{"compound": "junction between InAs0.875Sb0.125 and GaSb, coherently strained to (110)-oriented GaAs", "method": "ML-HSE06+SOC", "estimated band gap of the first layer [eV]": 0.151}